Estimated by a model fitted to DFT

The O-Se pair (Oᵢ–Se_O) in monoclinic hafnium dioxide in No. 14 was studied in ML-estimated HSE06 (remark: shallow levels aren't counted), where its (4+/2+) transition level below the conduction band equals 4.35 eV.
Within ML-HSE06, vanadium at an interstitial site next to Si-site Mg in alpha-quartz silicon dioxide in No. 154 (remark: shallow levels aren't counted) is found to have a (+/0) donor level below the conduction band of 4.37 eV.
Within estimated HSE06, As on O's site next to F on O's site in Si2N2O in Cmc21 (remark: shallow levels aren't counted) is found to have a (2+/+) double donor level below the conduction band of 6.02 eV.
As on Hf's site next to Mg on Hf's site in HfZrO4 in Pc (an ordered alloy) was studied in ML-estimated HSE06 (remark: shallow levels aren't counted), where its (-/3-) transition level below the conduction band equals 1.88 eV.
The vacancy-Be pair (VTi–BeTi) in anatase titania in No. 141 was studied in estimated HSE06 (remark: shallow levels aren't counted), where its (2-/6-) transition level below the conduction band equals 1.57 eV.
Ca on Zn's site next to Zn on Se's site in zinc-blende ZnSe in F-43m was studied in ML-estimated HSE06 (remark: shallow levels aren't counted), where its (4+/2+) transition level below the conduction band equals 2.07 eV.
Within surrogate HSE06, a vacancy of O next to interstitial Na in cubic Y2O3 in Ia-3 (remark: shallow levels aren't counted) is found to have a (+/0) donor level below the conduction band of 0.79 eV.
Within ML-HSE06, Y on Ga's site next to a vacancy of Ga in β-Ga2O3 in C2/m (remark: shallow levels aren't counted) is found to have a (2-/3-) triple acceptor level below the conduction band of 2.05 eV.
Within estimated HSE06, the F-Be pair (Fᵢ–Be_Ca) in fluorite calcium fluoride (remark: shallow levels aren't counted) is found to have a (-/3-) transition level below the conduction band of 0.24 eV.
Within ML-predicted HSE06, Na on In's site next to Na on In's site in InGaZnO4 in P2/m (an ordered alloy) (remark: shallow levels aren't counted) is found to have a (3-/4-) transition level below the conduction band of 0.89 eV.
The Cu-Se pair (Cuᵢ–Se_O) in c-indium sesquioxide was studied in surrogate HSE06 (remark: shallow levels aren't counted), where its (2+/+) double donor level below the conduction band equals 1.2 eV.
Within ML-estimated HSE06, the Li-Sn pair (Liᵢ–Sn_Ga) in gallium(III) nitride (remark: shallow levels aren't counted) is found to have a (2+/0) transition level below the conduction band of 0.16 eV.
Within surrogate HSE06, the P-As pair (PAl–AsN) in aluminum nitride (remark: shallow levels aren't counted) is found to have a (4+/2+) transition level below the conduction band of 5.6 eV.
The Sr-Ni pair (SrSi–NiSi) in hafnium orthosilicate in No. 141 was studied in estimated HSE06 (remark: shallow levels aren't counted), where its (3-/4-) transition level below the conduction band equals 3.51 eV.
The Co-Fe pair (Coᵢ–Fe_Al) in alpha-aluminium oxide was studied in surrogate HSE06 (remark: shallow levels aren't counted), where its (0/-) acceptor level below the conduction band equals 1.48 eV.
The Co-Sb pair (Coᵢ–Sb_Si) in silicon was studied in ML-estimated HSE06 (remark: shallow levels aren't counted), where its (+/0) donor level below the conduction band equals 0.16 eV.
The W-Sn pair (WIn–SnIn) in indium(III) phosphide was studied in ML-estimated HSE06 (remark: shallow levels aren't counted), where its (2+/+) double donor level below the conduction band equals 0.3 eV.
Within ML-HSE06, Nb on La's site next to interstitial O in hexagonal La2O3 in P-3m1 (remark: shallow levels aren't counted) is found to have a (2-/3-) triple acceptor level below the conduction band of 0.16 eV.
Within surrogate HSE06, the W-Sc pair (WZr–ScZr) in baddeleyite (zirconium oxide) (remark: shallow levels aren't counted) is found to have a (+/0) donor level below the conduction band of 2.05 eV.
Within ML-HSE06, a Ta dopant on a Ga site adjacent to a Br dopant on an As site in zinc-blende gallium(III) arsenide in F-43m (remark: shallow levels aren't counted) is found to have a (3+/2+) triple donor level below the conduction band of 1.32 eV.
Within ML-estimated HSE06, the Sc-Sb pair (ScSi–SbC) in 4H-silicon carbide in No. 186 (remark: shallow levels aren't counted) is found to have a (3+/2+) triple donor level below the conduction band of 3.12 eV.
The Nb-Ag pair (NbZn–AgZn) in zinc(II) oxide was studied in estimated HSE06 (remark: shallow levels aren't counted), where its (2+/+) double donor level below the conduction band equals 0.6 eV.
The P-Fe pair (PSr–FeTi) in tetragonal strontium titanium oxide in No. 140 was studied in surrogate HSE06 (remark: shallow levels aren't counted), where its (0/-) acceptor level below the conduction band equals 0.41 eV.
Within estimated HSE06, the Cu-Sn pair (Cuᵢ–Sn_B) in cubic boron nitride (remark: shallow levels aren't counted) is found to have a (2+/0) transition level below the conduction band of 2.31 eV.